Values estimated by a neural network for materials that may not exist (not simulated directly).

Crystal; Space group; Case; Theory; Remark; Formation energy for E_F in the middle of the band gap [eV]
BaGeF6; R-3m; As on Ge's site, in the growth that favours it most; ML-r2SCAN with HSE06 band edges; further charges may be stable; -0.04
Zn3O(SO4)2; P21/m; Ga on O's site, in the growth that favours it most; ML-r2SCAN with HSE06 band edges; further charges may be stable; 3.93
MgCd₂Se₂S; #36; O-for-S substitution, defect formation energy minimized over growth conditions; ML-r2SCAN+rVV10 with HSE06 band edges; further charges may be stable; 1.29
Al₅Sb₃Se₃; #25; interstitial Al, defect formation energy minimized over growth conditions; ML-r2SCAN+rVV10 with HSE06 band edges; further charges may be stable; 1.81
Y₄SeO₅; #12; interstitial Se, defect formation energy minimized over growth conditions; ML-r2SCAN with HSE06 band edges; further charges may be stable; 3.68
CdP₂; #98; S-for-P substitution, defect formation energy minimized over growth conditions; ML-r2SCAN with HSE06 band edges; further charges may be stable; 1.14
GeS; #62; Sm-for-Ge substitution, defect formation energy minimized over growth conditions; ML-r2SCAN+rVV10 with HSE06 band edges; further charges may be stable; 1.15
KCuCdTe₂; #62; Cu-on-Te antisite, defect formation energy minimized over growth conditions; ML-r2SCAN+rVV10 with HSE06 band edges; further charges may be stable; 1.99
Mg₂TiNiGe₂O₉; #136; Ge-on-Mg antisite, defect formation energy minimized over growth conditions; ML-r2SCAN with HSE06 band edges; further charges may be stable; -0.42
Cu₂CdSiSeS₃; #8; N-for-S substitution, defect formation energy minimized over growth conditions; ML-r2SCAN with HSE06 band edges; further charges may be stable; 2.44
Sr₂GeAs₄; #122; Cu interstitial, defect formation energy minimized over growth conditions; ML-r2SCAN with HSE06 band edges; further charges may be stable; 0.95
BaCaAs2; P-62m; As vacancy, in the growth that favours it most; ML-r2SCAN+rVV10 with HSE06 band edges; further charges may be stable; 0.75